Surrogate-model predictions

Within estimated HSE06, a complex of lutetium in place of one hafnium atom and a tungsten atom occupying a hafnium site in polar orthorhombic HfO2 is found to have a fixed-charge binding energy for Lu_Hf(-1) + W_Hf(-4) → Lu_Hf–W_Hf(-5) of -0.38 eV.